ML estimates for possibly hypothetical materials (not calculations):

BaSiN2(010) (Cmce)/NiB(111) (Cmcm) interface
functional: ML-r2SCAN+rVV10
remark: this method failed a lab check
work of separation: 0.89 J/m²